Cr11 N17 Ti1 (I4/mmm, No. 139) by ML-DFT (r2SCAN) => shear modulus 188 GPa
Ta1 Te6 Tl1 W2 (C2, No. 5) by ML-r2SCAN+rVV10 => shear modulus 19.4 GPa